Surrogate-model predictions

We ran ML-estimated r2SCAN+rVV10 on P6/mmm LaGa2(0001) on P-6m2 TaN(10-10) and found that its work per unit area to separate the interface into two free surfaces is 2.79 J/m2.

When a PaAs(100)/monoclinic zirconia(111) junction is calculated with ML-estimated r2SCAN+rVV10 (remark: this method failed a lab check: work of separation), the work per unit area to separate the interface into two free surfaces is 1.52 J/m2.

We ran ML-estimated r2SCAN+rVV10 on P4/mbm Mo3B2(201) on F-43m LiZnN(110) (remark: this method failed a lab check: work of separation) and found that its work per unit area to separate the interface into two free surfaces is 2.96 J/m2.

We ran ML-estimated r2SCAN+rVV10 on a rhodium silicide (111)/tantalum phosphide (001) junction and found that its work per unit area to separate the interface into two free surfaces is 4.9 J/m2.

When Cu(111) on TiSi(001) (FeB structure) is calculated with ML-estimated r2SCAN+rVV10 (remark: this method has passed no lab check, and failed one on pairs that react), the reversible work per unit area to separate the interface into two free surfaces is 2.85 J/m2.

We ran ML-estimated r2SCAN+rVV10 on an YRh$_{2}$(110)/PdCu$_{3}$(100) junction and found that its work per unit area to separate the interface into two free surfaces is 3.25 J/m2.

When Pm-3m ZrRh3(100) on I41/amd YSi2(103) is calculated with ML-estimated r2SCAN+rVV10, the work per unit area to separate the interface into two free surfaces is 5.27 J/m2.

When a tin monoxide (001)/lanthanum oxyfluoride (100) junction is calculated with ML-estimated r2SCAN+rVV10, the work per unit area to separate the interface into two free surfaces is 0.38 J/m2.

When a hafnium nitride (100)/gallium antimonide (100) junction is calculated with ML-estimated r2SCAN+rVV10 (remark: this method failed a lab check: work of separation), the work per unit area to separate the interface into two free surfaces is 1.74 J/m2.

When Pm-3m LuMg(110) on P6/mmm LaCu2(0001) is calculated with ML-estimated r2SCAN+rVV10, the work per unit area to separate the interface into two free surfaces is 2.8 J/m2.

When a perovskite calcium stannate (001)/cadmium cyanamide (11-20) junction is calculated with ML-estimated r2SCAN+rVV10, the work per unit area to separate the interface into two free surfaces is 1.33 J/m2.

When Fm-3m Au(100) on Pm-3m Cu3Au(110) is calculated with ML-estimated r2SCAN+rVV10, the work per unit area to separate the interface into two free surfaces is 2.98 J/m2.

We ran ML-estimated r2SCAN+rVV10 on a zirconium digermanide (010)/Cs$_{2}$Se$_{3}$(010) junction (remark: this method failed a lab check: work of separation) and found that its work per unit area to separate the interface into two free surfaces is 0.36 J/m2.

When an iridium(111)/Zr$_{2}$Ni(110) junction is calculated with ML-estimated r2SCAN+rVV10, the work per unit area to separate the interface into two free surfaces is 6 J/m2.

We ran ML-estimated r2SCAN+rVV10 on a magnesium diboride (10-11)/Bi$_{4}$Se$_{3}$(0001) junction and found that its work per unit area to separate the interface into two free surfaces is 0.72 J/m2.

We ran ML-estimated r2SCAN+rVV10 on Fddd Ag2SO4(001) on R-3 CaSnF6(01-12) and found that its work per unit area to separate the interface into two free surfaces is 0.68 J/m2.

We ran ML-estimated r2SCAN+rVV10 on a terbium oxytelluride (101)/CaMg$_{2}$As$_{2}$(0001) junction and found that its work per unit area to separate the interface into two free surfaces is 0.9 J/m2.

We ran ML-estimated r2SCAN+rVV10 on a strontium(0001)/arsenic(0001) junction and found that its work per unit area to separate the interface into two free surfaces is 1.04 J/m2.

We ran ML-estimated r2SCAN+rVV10 on a β-W(110)/titanium monoboride (001) junction and found that its work per unit area to separate the interface into two free surfaces is 5.44 J/m2.

We ran ML-estimated r2SCAN+rVV10 on Pm-3m ScAl3(100) on Fm-3m NaF(100) (remark: this method failed a lab check: work of separation) and found that its work per unit area to separate the interface into two free surfaces is 0.41 J/m2.

We ran ML-estimated r2SCAN+rVV10 on a ditantalum boride (101)/hexagonal niobium nitride (10-11) junction and found that its work per unit area to separate the interface into two free surfaces is 5.24 J/m2.

When a Sr$_{2}$ZnN$_{2}$(001)/magnesium sulfide (100) junction is calculated with ML-estimated r2SCAN+rVV10, the work per unit area to separate the interface into two free surfaces is 0.91 J/m2.

We ran ML-estimated r2SCAN+rVV10 on Pnma MoO3(100) on P4/nmm LaCuOSe(100) and found that its work per unit area to separate the interface into two free surfaces is 0.65 J/m2.

We ran ML-estimated r2SCAN+rVV10 on a BaNb$_{4}$O$_{6}$(001)/Ti$_{5}$Si$_{4}$(001) junction and found that its work per unit area to separate the interface into two free surfaces is 2.13 J/m2.